Machine-learning estimates, not calculations

Within ML-predicted r2SCAN+rVV10, Cmc21 bismuth metasilicate (100) covered by Fd-3m TiW(111) [bcc (111)] (remark: this method failed a lab check: work of separation) is found to have a W_sep of 4.94 J m-2.
Within ML-predicted r2SCAN+rVV10, P21/c neodymium diselenide (100) covered by Pm-3m ScPt(110) (remark: this method failed a lab check: work of separation) is found to have a W_sep of 1.37 J m-2.
P63/mmc titanium(10-11) covered by Pm-3m ErMg(111) was studied in ML-predicted r2SCAN+rVV10, where its W_sep equals 2.84 J m-2.
I4/mmm TiGa3(001) on Cmcm YGe3(010) was studied in ML-predicted r2SCAN+rVV10, where its W_sep equals 2.6 J m-2.
Within ML-predicted r2SCAN+rVV10, Pa-3 zinc diselenide (100) covered by Im-3m cesium(100) (remark: this method failed a lab check: work of separation) is found to have a W_sep of 0.93 J m-2.
Within ML-predicted r2SCAN+rVV10, P-3m1 SrMg2N2(0001) covered by Pnnm Zr2Se(010) (remark: this method failed a lab check: work of separation) is found to have a W_sep of 1.78 J m-2.
P4/mmm TaRu(101) on I-42d AgAlTe2(110) was studied in ML-predicted r2SCAN+rVV10 (remark: this method failed a lab check: work of separation), where its W_sep equals 2.03 J m-2.
Within ML-predicted r2SCAN+rVV10, P213 PdGa(110) covered by Pm-3m SrTl(100) is found to have a W_sep of 2.16 J m-2.
Within ML-predicted r2SCAN+rVV10, Fd-3m Y2Ti2O7(110) on Fm-3m Li2Se(110) is found to have a W_sep of 0.68 J m-2.
Fm-3m hafnium carbide (100) covered by P63/mcm Sc5Si3(0001) was studied in ML-predicted r2SCAN+rVV10, where its W_sep equals 1.98 J m-2.
Within ML-predicted r2SCAN+rVV10, F-43m cadmium telluride (110) covered by Pm-3m HoMg(110) (remark: this method failed a lab check: work of separation) is found to have a W_sep of 1.61 J m-2.
Within ML-predicted r2SCAN+rVV10, Fm-3m ceria(110) covered by F-43m lithium zinc phosphide (110) is found to have a W_sep of 1.84 J m-2.
P21/m molybdenum ditelluride (001) covered by P6/mmm ThNi2(10-10) was studied in ML-predicted r2SCAN+rVV10, where its W_sep equals 1.81 J m-2.
R-3 CaPdF6(01-12) covered by R-3c Al6Ge5(10-11) was studied in ML-predicted r2SCAN+rVV10, where its W_sep equals 4.21 J m-2.
cobalt aluminide (110) on top of hafnium oxide (100) (polar orthorhombic hafnia structure) was studied in ML-predicted r2SCAN+rVV10 (remark: this method failed a lab check: a work of adhesion's change between two substrates), where its W_sep equals 1.48 J m-2.
Cmc21 Ge2ON2(100) covered by Pm-3m SrTl(111) was studied in ML-predicted r2SCAN+rVV10 (remark: this method failed a lab check: work of separation), where its W_sep equals 3.02 J m-2.
P63mc indium nitride (0001)B covered by R-3m barium hexafluoronickelate(IV) (11-20) was studied in ML-predicted r2SCAN+rVV10, where its W_sep equals 1.66 J m-2.
Ga(010) on Mo2N(100) (anti-anatase structure) was studied in ML-predicted r2SCAN+rVV10 (remark: this method has passed no lab check, and failed one on pairs that react), where its W_sep equals 2.71 J m-2.
Pca21 zirconia(110) covered by Fm-3m copper(100) was studied in ML-predicted r2SCAN+rVV10 (remark: this method failed a lab check: work of separation), where its W_sep equals 1.5 J m-2.
Within ML-predicted r2SCAN+rVV10, Pm-3m NbRh3(100) on Fm-3m CdF2(110) (remark: this method failed a lab check: work of separation) is found to have a W_sep of 2.14 J m-2.
lead(001) on top of vanadium nitride (001) (rock salt structure) was studied in ML-predicted r2SCAN+rVV10 (remark: this method has passed no lab check, and failed one on pairs that react), where its W_sep equals 0.82 J m-2.
Within ML-predicted r2SCAN+rVV10, P63/mmc Li3P(10-10) on Fm-3m Li2Se(111) is found to have a W_sep of 0.74 J m-2.
Within ML-predicted r2SCAN+rVV10, Cu(001) on MgF2(100) (rutile structure) (remark: this method failed a lab check: a work of adhesion's change between two substrates) is found to have a W_sep of 0.36 J m-2.
Im-3m lithium(110) covered by P63/mmc dysprosium(10-10) was studied in ML-predicted r2SCAN+rVV10, where its W_sep equals 1.35 J m-2.
scandium(0001) on top of MgB-terminated magnesium diboride (10−14) (aluminium diboride structure) was studied in ML-predicted r2SCAN+rVV10 (remark: this method has passed no lab check, and failed one on pairs that react), where its W_sep equals 3.19 J m-2.
Within ML-predicted r2SCAN+rVV10, I4/mcm copper dialuminide (211) covered by P63mc molybdenum mononitride (11-20) is found to have a W_sep of 2.94 J m-2.
Pm-3m LaZn(110) on Fm-3m NiSi2(111) was studied in ML-predicted r2SCAN+rVV10, where its W_sep equals 2.61 J m-2.
Within ML-predicted r2SCAN+rVV10, P63mc BeO(11-20) on Fm-3m RbCl(110) is found to have a W_sep of 0.38 J m-2.
Within ML-predicted r2SCAN+rVV10, Pm-3m LaPd3(110) covered by P213 cobalt monosilicide (100) is found to have a W_sep of 3.18 J m-2.
Fm-3m Co2MnAl(100) covered by I4/mcm Cr5B3(001) was studied in ML-predicted r2SCAN+rVV10, where its W_sep equals 6.25 J m-2.
Fm-3m sodium fluoride (100) covered by I4/mcm pentatungsten trisilicide (110) was studied in ML-predicted r2SCAN+rVV10 (remark: this method failed a lab check: work of separation), where its W_sep equals 0.51 J m-2.
Within ML-predicted r2SCAN+rVV10, Fm-3m lanthanum monotelluride (100) covered by Fm-3m rhodium(110) is found to have a W_sep of 2.9 J m-2.